Estimates for ideal, clean interfaces

| Compound | Method | Remark | Work of separation [J/m²] |
|---|---|---|---|
| PdHg(111)/Ag2O(100) stack | ML-estimated r²SCAN+rVV10 | this method failed a lab check: work of separation | 1.97 |
| RuAl(100)/Sr2Nb2O7(010) stack | ML-estimated r²SCAN+rVV10 | this method failed a lab check: work of separation | 1.8 |